Surrogate-model predictions

ZnSe (F-43m), 0 state of interstitial Ti, zinc-blende; ML-estimated r2SCAN; energy barrier for diffusion (excluding formation) 1.08 eV
monoclinic HfO2 (P21/c), Y at a Hf site beside substitutional Fe on the Hf sublattice; ML-estimated HSE06 (remark: shallow levels aren't counted); transition level above valence band (+2/+1) 0.06 eV
rutile (TiO2), C on Ti's site next to a vacancy of Ti; ML-HSE06 (remark: shallow levels aren't counted); +2/+1 ionization level above the VBM 0.5 eV
SiC, Fe interstitial, q = +3, 4H; ML-predicted HSE06; migration barrier 3.02 eV
rutile SnO2 (P42/mnm), single Si atom replacing Sn in the first coordination shell of one Ni atom in an interstitial position; ML-estimated HSE06; binding energy (positive if they attract) (Fermi level at the conduction band's bottom) 0.7 eV
α-Al2O3, Fe substituting for Al next to a Sc atom occupying an Al site; ML-estimated HSE06; pair binding energy (Fe_Al(0) + Sc_Al(0) → Fe_Al–Sc_Al(0)) 0.14 eV
wurtzite GaN, Ti-on-Ga substitution immediately neighbouring Sr occupying one Ga site; ML-estimated HSE06; complex binding energy for total charge +1 0.42 eV
wurtzite ZnO (P63mc), nearest-neighbor pair of a zinc atom at an interstitial site and substitutional titanium on the zinc sublattice; ML-estimated HSE06; Fermi-level-dependent binding energy at the conduction band's bottom -0.06 eV
β-Si3N4 (P63/m), O_i defect and Fe occupying one Si site on neighbouring sites; ML-estimated HSE06; binding energy (positive if they attract) (Fe_Si(-1) + O_i(-2) → Fe_Si–O_i(-3)) -0.66 eV
zinc-blende GaAs (F-43m), nearest-neighbor pair of As replacing a Ga atom and an Al_Ga substitution; estimated HSE06 (remark: shallow levels aren't counted); ε(+1/0) referenced to the valence band edge 0.8 eV
bixbyite In2O3 (Ia-3), complex of substitutional Zn on the In site and Cl on the O sublattice at nearest-neighbour separation; estimated HSE06; charge-neutral pair binding energy 2.89 eV
wurtzite AlN (P63mc), nearest-neighbor pair of scandium substituting for aluminum and manganese in place of one aluminum atom; ML-HSE06; binding energy, neutral complex from neutral partners 0.12 eV
In0.5Ga0.5As, with In and Ga in alternate (001) planes (the real alloy is mostly random), Sn substituting for In as a nearest neighbour of the Li-on-Ga substitution; estimated HSE06; energy lowering upon pairing, Li_Ga(-2) + Sn_In(+1) → Li_Ga–Sn_In(-1) 0.56 eV
WS2 (P63/mmc), Cl interstitial in the +1 charge state, bulk 2H; estimated r2SCAN; activation energy for migration 0.86 eV
A-La2O3, Si substituting for La in the first coordination shell of C at a site normally held by La; ML-predicted HSE06; reaction energy gain for C_La(-1) + Si_La(+1) → C_La–Si_La(0) 1.05 eV
Y3Al5O12 (Ia-3d), interstitial Se diffusion, garnet, charge +2; surrogate HSE06; diffusion barrier 1.19 eV
hafnon, HfSiO4, In on Si's site next to Zn on Si's site; ML-predicted HSE06 (remark: shallow levels aren't counted); transition level above valence band (+2/+1) 0.13 eV
zircon (ZrSiO4), Ag substituting for Zr and one C atom in place of a host O atom side by side; ML-predicted HSE06; binding energy (positive if they attract) (Ag_Zr(-3) + C_O(+4) → Ag_Zr–C_O(+1)) 4.83 eV
InGaZnO4 (P2/m), Sn_In substitutional defect paired with Zr at a site normally held by Zn at nearest-neighbour distance, an ordered alloy; ML-estimated HSE06; binding energy evaluated at mid-gap -0.51 eV
β-Ga2O3, interstitial K next to an O interstitial; ML-HSE06; neutral-state association energy 1.54 eV
zinc-blende CdTe, extra, interstitial chlorine atom beside silicon at a cadmium site; estimated HSE06 (remark: shallow levels aren't counted); +3/+1 ionization level above the VBM 0 eV
hexagonal BN, C on B's site next to interstitial Cr; ML-HSE06 (remark: shallow levels aren't counted); transition level above valence band (+2/+1) 1.53 eV
MgO (Fm-3m), Ga in place of one Mg atom paired with a La_Mg substitution; ML-predicted HSE06 (remark: shallow levels aren't counted); position of the +2/0 level above the VBM 5.16 eV
diamond-cubic Ge, Mn_i-O_i pair; ML-estimated HSE06 (remark: shallow levels aren't counted); energy of the +2/+1 transition above the valence band top 0.12 eV